Surrogate-model predictions

compound	method	remark	result
Co (0001) in contact with Si-terminated Mo3Si (110) (A15 structure)	ML-estimated r2SCAN+rVV10	this method has passed no lab check, and failed one on pairs that react	separation work 3.93 J/m^2
cubic Au (100) on an orthorhombic K2SO4 (001) substrate	ML-estimated r2SCAN+rVV10	this method failed a lab check: work of separation	ideal work of separation (W_sep) 0.33 J/m^2
cubic InP (110) on a tetragonal AlInAs2 (112) [zincblende (110)] substrate	ML-estimated r2SCAN+rVV10	-	ideal work of separation (W_sep) 1.68 J/m^2
tetragonal TiAl3 (112) on a cubic Nb3Te (110) substrate	ML-estimated r2SCAN+rVV10	-	ideal work of separation (W_sep) 4.2 J/m^2
F-43m BAs(111)A on R-3m Ba2NF(01-12)	ML-estimated r2SCAN+rVV10	-	ideal work of separation (W_sep) 0.53 J/m^2
cubic Ni3Si (111) on a cubic SmRh (110) substrate	ML-estimated r2SCAN+rVV10	-	ideal work of separation (W_sep) 3.21 J/m^2
tetragonal WB (001) on a trigonal BaMg2P2 (10-11) substrate	ML-estimated r2SCAN+rVV10	this method failed a lab check: work of separation	ideal work of separation (W_sep) 1.03 J/m^2
trigonal Sb2Te (0001) on an orthorhombic CsS (101) substrate	ML-estimated r2SCAN+rVV10	this method failed a lab check: work of separation	ideal work of separation (W_sep) 0.21 J/m^2
cubic VTc (110) on a hexagonal Ho (0001) substrate	ML-estimated r2SCAN+rVV10	-	ideal work of separation (W_sep) 3.6 J/m^2
hexagonal MnSb (10-10) on a hexagonal Zr5Si3 (10-11) substrate	ML-estimated r2SCAN+rVV10	-	ideal work of separation (W_sep) 2.31 J/m^2
hexagonal Pt2Ge (10-10) on a tetragonal Hf5Te4 (100) substrate	ML-estimated r2SCAN+rVV10	-	ideal work of separation (W_sep) 2.09 J/m^2
tetragonal In (101) on a tetragonal CuAl2 (101) substrate	ML-estimated r2SCAN+rVV10	-	ideal work of separation (W_sep) 1.49 J/m^2
tetragonal Pd4S (001) on a rhombohedral TeO3 (01-12) substrate	ML-estimated r2SCAN+rVV10	this method failed a lab check: work of separation	ideal work of separation (W_sep) 2.74 J/m^2
cubic GaSb (110) on an orthorhombic LaInO3 (001) substrate	ML-estimated r2SCAN+rVV10	-	ideal work of separation (W_sep) 1.3 J/m^2
Fm-3m La(100) on P-3m1 HfS2(0001)	ML-estimated r2SCAN+rVV10	this method failed a lab check: work of separation	ideal work of separation (W_sep) 2.01 J/m^2
tetragonal YSi2 (001) on a trigonal MgO2H2 (0001) substrate	ML-estimated r2SCAN+rVV10	this method failed a lab check: work of separation	ideal work of separation (W_sep) 0.46 J/m^2
Ni (111) in contact with Bi2O3 (010) (bismite structure)	ML-estimated r2SCAN+rVV10	this method failed a lab check: a work of adhesion's change between two substrates	separation work 1.26 J/m^2
tetragonal NbIr (101) on a hexagonal NbGe2 (0001) substrate	ML-estimated r2SCAN+rVV10	-	ideal work of separation (W_sep) 4.39 J/m^2
tetragonal TiSb2 (112) on a cubic YH2 (111) substrate	ML-estimated r2SCAN+rVV10	-	ideal work of separation (W_sep) 1.69 J/m^2
orthorhombic PtGe (101) on a hexagonal Si3N4 (10-10) substrate	ML-estimated r2SCAN+rVV10	this method failed a lab check: work of separation	ideal work of separation (W_sep) 2.36 J/m^2
hexagonal MoP (10-11) on a hexagonal KSnAs (10-10) substrate	ML-estimated r2SCAN+rVV10	this method failed a lab check: work of separation	ideal work of separation (W_sep) 1.32 J/m^2
hexagonal WB2 (0001) on a cubic ThO2 (111) substrate	ML-estimated r2SCAN+rVV10	this method failed a lab check: work of separation	ideal work of separation (W_sep) 1.61 J/m^2
cubic YIr2 (100) on a cubic InTe (110) substrate	ML-estimated r2SCAN+rVV10	-	ideal work of separation (W_sep) 2.02 J/m^2
tetragonal HfSiS (001) on a cubic Y2Ti2O7 (100) substrate	ML-estimated r2SCAN+rVV10	this method failed a lab check: work of separation	ideal work of separation (W_sep) 1.21 J/m^2